La0.5Y0.5Al0.75In0.25O3/PbZrO3 grown on KNb0.5Sb0.5O3(001); an ML model of a dielectric-dependent hybrid + SOC (remark: this method failed a lab check); barrier height for electrons going from La0.5Y0.5Al0.75In0.25O3 to PbZrO3: -2.39 eV
La2CoGeO6 (P-1, triclinic); ML-DFT-HSE06; high-frequency relative permittivity: 4.45
CaCd3Se4 (I-42m, tetragonal); ML-DFT-HSE06; high-frequency relative permittivity: 5.19
Immm Sr2PdO3(001) on P-4m2 InGaSb2(100) [zincblende (110)]; ML-r2SCAN+rVV10 (remark: this method failed a lab check); work of separation: 0.43 J m⁻²
ScCu4In3 (I4/mmm, tetragonal), neutral V_In center, In-rich limit; ML-DFT-r2SCAN; defect formation enthalpy ΔHf: 0.69 eV
tungsten (Fd-3m, cubic), single bismuth impurity atom; ML-DFT-r2SCAN; E_sol relative to the pure solute element: 4.35 eV
amorphous Ti0.79Si0.14La0.07O1.13N0.557; an ML model of a learned potential; mass density (ρ): 4.50 g/cc
NiNbO4 (I41md, tetragonal), Nb vacancy (V_Nb) diffusion, ion charge: 2, path: the easiest; ML-HSE06 on a learned potential's paths; activation barrier for hopping: 2.14 eV
Hf-doped Ni at 450 K; ML-DFT-r2SCAN; Gibbs energy of GB segregation: -0.91 eV
LiCr3N4 (Pm-3m, cubic); ML-DFT-r2SCAN; electron-phonon resistivity at 300 K: 52 μΩ cm
(123)-oriented Zr5Ni6 surface (Immm, orthorhombic); ML-DFT-r2SCAN; surface energy γ: 1.81 J m⁻²
Ru3S5F2 (P21, monoclinic); ML-r2SCAN+rVV10; modulus of elasticity in shear: 73 GPa
a-SiO2/(Mo,Ba)Ox/a-HfO2 (Mo:Ba = 75:25 in the interlayer); ML-DFT-r2SCAN (remark: a learned potential made the glass; this method failed a lab check; the HfO2 is largely crystalline); threshold voltage shift ΔVth: -0.675 V
GaTi3C2 (P63/mmc), (30-31) surface; ML-RPBE; hydrogen adsorption energy calculated with the RPBE functional: -0.73 eV
CsInCr4S8 (F-43m, cubic); ML-DFT-r2SCAN; mh: 5.1 m_0
Ba2ScNbO6 (Fm-3m), O vacancy; ML-DD-RSH-CAM (remark: further charges may be stable); acceptor ionization energy (0/-): 4.88 eV